Estimates from a network trained on simulations for materials that may not exist (not first-principles results).

Sc6MgC3Se4 (R-3m) by ML-HSE06 => formation energy per atom -1.34 eV atom⁻¹
elemental antimony (Sb) (R-3m), isolated Bi impurity by ML-r2SCAN+rVV10 => solution energy E_sol (elemental solute reference) 0.19 eV